Q: What does ML-r²SCAN+rVV10 give for bilayer Cu3Se2O6Cl2 (remark: this method failed a lab check)?
A: The interfacial work of separation is 0.27 J m⁻².